Predictions of a model fitted to DFT for real and hypothetical materials (not simulated directly)

[ML-r²SCAN+rVV10] Ir3AsSe7 (R3), at 300 K: isotopically pure lattice thermal conductivity = 12 W/(m K)
[ML-r²SCAN+rVV10] Rb2PbSe3 (C2/m, #12), 300 K: isotopically pure lattice thermal conductivity = 0.5 W/(m K)
[ML-r²SCAN+rVV10] ScS3 (P21/m, #11), 300 K: isotopically pure lattice thermal conductivity = 7 W/(m K)
[ML-r2SCAN meta-GGA] MoN2 (P-6m2, #187), 300 K: isotopically pure lattice thermal conductivity = 217 W/(m K)
[ML-r2SCAN meta-GGA] MoSb2O8 (P2/c, #13), 300 K: isotopically pure lattice thermal conductivity = 14 W/(m K)
[ML-r2SCAN meta-GGA] TlLu(SeO3)2 (Pa-3, #205), 300 K: isotopically pure lattice thermal conductivity = 0.7 W/(m K)
[ML-r2SCAN meta-GGA] Ba3(PO4)2 (P21/c, #14), 300 K: isotopically pure lattice thermal conductivity = 1.1 W/(m K)
[ML-r2SCAN meta-GGA] Y3MgAlS7 (P63), at 300 K: isotopically pure lattice thermal conductivity = 2.1 W/(m K)
[ML-r²SCAN+D4] Ba2SrEr2Tm4Br12O6 (Pmna, #53), temperature: 300: mean lattice thermal conductivity with one isotope of each element at 300 K by the Boltzmann equation in r2SCAN = 0.8 W/(m K)
[ML-r2SCAN meta-GGA] TiZn2SnO5 (P21), at 300 K: isotopically pure lattice thermal conductivity = 2.1 W/(m K)
[ML-r2SCAN meta-GGA] KNbO3 (P-1, #2), 300 K: isotopically pure lattice thermal conductivity = 1.4 W/(m K)
[ML-r2SCAN meta-GGA] Sr3Ta6Ge4O26 (P-62m, #189), 300 K: isotopically pure lattice thermal conductivity = 1.5 W/(m K)
[ML-r2SCAN meta-GGA] BaCr2Se4 (Pmmn), at 300 K: isotopically pure lattice thermal conductivity = 4 W/(m K)
[ML-r²SCAN+rVV10] BeZn4Te5 (I-4m2): mean lattice thermal conductivity with one isotope of each element at 300 K by the Boltzmann equation in r2SCAN = 16 W/(m K)
[ML-r2SCAN meta-GGA] Na6CoO4 (P63mc), at 300 K: isotopically pure lattice thermal conductivity = 2.5 W/(m K)
[ML-r²SCAN+U] Sr2CoSbO6 (P-1, #2), 300 K: isotopically pure lattice thermal conductivity = 2.3 W/(m K)
[ML-r²SCAN+rVV10] BaP (Pbca, #61), 300 K: isotopically pure lattice thermal conductivity = 2.1 W/(m K)
[ML-r²SCAN+rVV10] Si2Te3 (P1, #1), temperature: 300: mean lattice thermal conductivity with one isotope of each element at 300 K by the Boltzmann equation in r2SCAN = 0.7 W/(m K)
[ML-r²SCAN+rVV10] KAuPSe2S (C2/m, #12), 300 K: isotopically pure lattice thermal conductivity = 0.5 W/(m K)
[ML-r2SCAN meta-GGA] Mg2Sc2O5 (R3m, #160), 300 K: isotopically pure lattice thermal conductivity = 17 W/(m K)
[ML-r²SCAN+rVV10] SbCuTe2 (Pnma): mean lattice thermal conductivity with one isotope of each element at 300 K by the Boltzmann equation in r2SCAN = 1.3 W/(m K)
[ML-r2SCAN meta-GGA] NaBaBr3 (Pnma, #62): mean lattice thermal conductivity with one isotope of each element at 300 K by the Boltzmann equation in r2SCAN = 0.5 W/(m K)
[ML-r²SCAN+rVV10] BaI2 (Pnma), at 300 K: isotopically pure lattice thermal conductivity = 0.6 W/(m K)
[ML-r2SCAN meta-GGA] In2Ga2AsP3 (C2, #5), temperature: 300: mean lattice thermal conductivity with one isotope of each element at 300 K by the Boltzmann equation in r2SCAN = 31 W/(m K)